Estimates, from a fitted model

# ML-estimated thermal conductivity [W/(m K)]; ML-estimated highest phonon frequency [cm⁻¹]; ML-estimated volume per atom [Å³ per atom]; ML-estimated modulus of compression [gigapascals]; ML-estimated modulus of rigidity [GPa]
Fe4Ni2O17Tb6 3.4, 659, 11.3, 176, 78
W3S7Cl4 2.5, 535, 24, 16.2, 9.2
KCdBi 1.3, 136, 35, 22.0, 12.5
Mg2Mo3O12Rb2 1.7, 988, 17.0, 32.2, 18.8
Tl6SnSb2PbS9 0.39, 325, 27, 22.1, 10.3
NbSiCo 11, 446, 13.4, 220, 129
ZrAlSb (F-43m) 20, 334, 22, 91, 54
In2Te2Se 0.9, 215, 34, 26.8, 12.6
Cs2W5O16 2.5, 1041, 15.0, 78, 43.7
Yb2Co12As7 2.1, 331, 13.4, 148, 65
CoNF6 1.5, 1213, 13.1, 13.6, 10.5
Hg0.95Zn0.05O (F-43m) 1.8, 588, 16.1, 67, 14.9
Cs2RuCl5.94F0.06 0.66, 374, 30, 11.6, 5.8
Ta2Fe0.2955Ni0.6895 11, 316, 15.7, 226, 88
Hf0.99Zr0.01N0.94 62, 516, 11.6, 261, 169
Rb0.04K0.96S 1.1, 440, 32, 19.9, 9.1
SiH8Br6N2 (P-3m1) 0.9, 2533, 17.5, 12.0, 6.5
Mg5Ge3Ni2O13 5.1, 803, 10.2, 164, 86
Gd2.9Pb0.1Fe5O12 (Ia-3d) 4.5, 737, 12.1, 156, 70
Cs2Mg2S3O12 1.4, 1276, 15.2, 37.0, 23.6
Ba0.02Sr0.98FPbBiS3 0.8, 317, 24, 45.6, 25.0
RbYF4 2.5, 431, 16.7, 48.5, 22.7
LiY0.46Lu0.54F4 (I41/a) 4.3, 484, 11.8, 85, 36.8
CoPbTe3 (R-3) 0.9, 214, 27, 43.4, 18.9
CsIn7O11 5.8, 667, 13.8, 148, 55
Lu4Zr3O12 2.2, 790, 12.7, 170, 92
selenium(VI) fluoride 1.5, 836, 14.8, 6.9, 4.27
NaNi0.2Cl0.8 1.8, 249, 22, 23.3, 13.1
Gd0.85La0.15Ni5 33, 315, 13.9, 143, 67
BaGa2SiO6 2.7, 1020, 13.0, 109, 57
Mn3Ge2S6 2.4, 404, 20, 45.3, 24.4
HfWO5 3.5, 991, 13.9, 111, 55